Machine-learning estimates, not calculations

compound, functional, remark, work of separation W_sep [J/m²]
PtP₂(100) covered by AgCuS(010), ML-r²SCAN+rVV10, -, 1.5
FeAs₂(001) covered by RbF(100), ML-r²SCAN+rVV10, -, 0.5
Pnnm CuSe2(101) on Fm-3m TaC(100), ML-r²SCAN+rVV10, -, 1.2
Pnma CaTiO3(100) on I-42m Cu2CdSnS4(001), ML-r²SCAN+rVV10, -, 0.5
F-43m ZnTe(110) on Fm-3m KI(110), ML-r²SCAN+rVV10, -, 0.2
Ge₃N₄(10-10) covered by ZnSb₂O₆(101), ML-r²SCAN+rVV10, -, 1.3
Fm-3m Ir2P(111) on R-3m RbDyO2(10-11), ML-r²SCAN+rVV10, this method failed a lab check: work of separation, 0.6
R-3m B6O(0001) on R-3c LaAlO3(0001), ML-r²SCAN+rVV10, -, 2.9
Zr₂Ni(211) covered by LaBi(100), ML-r²SCAN+rVV10, -, 1.8
NbAs(001) covered by Ni₂B(101), ML-r²SCAN+rVV10, -, 4.6
P63/mmc CrSb(10-10) on R-3m B(11-20), ML-r²SCAN+rVV10, this method failed a lab check: work of separation, 1.8
P-3m1 TiTe2(0001) on P-6m2 LiPd(10-10), ML-r²SCAN+rVV10, -, 1.5
Ge(111) covered by LuPd(100), ML-r²SCAN+rVV10, this method failed a lab check: work of separation, 2.9
ScNi₂(100) covered by cubic TaN(100), ML-r²SCAN+rVV10, -, 2.4
MgPd(111) covered by ZrAl₃(001), ML-r²SCAN+rVV10, -, 3.3
Te₂O₅(10-1) covered by FeAl₃Si₂(110), ML-r²SCAN+rVV10, this method failed a lab check: work of separation, 3.2
P-3m1 Ti2O(10-10) on Fm-3m TiN(100), ML-r²SCAN+rVV10, -, 3.5
Ti(0001) covered by V₂C(110), ML-r²SCAN+rVV10, -, 5.1
I4/mmm TiGa3(101) on C2/m HgCdO2(100), ML-r²SCAN+rVV10, this method failed a lab check: work of separation, 2.5
I-43d Y2C3(110) on P4/mbm V3B2(110), ML-r²SCAN+rVV10, -, 3.4
HgCdO₂(11-1) covered by SiGe(110), ML-r²SCAN+rVV10, -, 1.8
Ti₂N(210) covered by Mo(110), ML-r²SCAN+rVV10, -, 4.4
Nb₃B₄(001) covered by ZrSi(010), ML-r²SCAN+rVV10, -, 3.8
Sc(0001)/zinc blende-structured BN(110) interface, ML-r²SCAN+rVV10, this method failed its lab check, 2.6
Sb(0001)/TaN-terminated Ta₂N(10−11) interface, ML-r²SCAN+rVV10, "this method has passed no lab check, and failed one on pairs that react", 1.5
LaSF(001) covered by TiW(100) [bcc (100)], ML-r²SCAN+rVV10, this method failed a lab check: work of separation, 1.7
ZrTe₂(0001) covered by YB₄(100), ML-r²SCAN+rVV10, -, 1.2
TiRu(110) covered by Sn(100), ML-r²SCAN+rVV10, -, 3
YSi(001) covered by Au(100), ML-r²SCAN+rVV10, -, 2.9
Ba₂NF(0001) covered by LaSF(001), ML-r²SCAN+rVV10, -, 1.1
Pb(001)/ZnWO₄(010) interface, ML-r²SCAN+rVV10, this method failed a lab check: a work of adhesion's change between two substrates, 0.4
Cu₂ZnGeS₄(110) covered by Cu₂GeS₃(010), ML-r²SCAN+rVV10, -, 0.8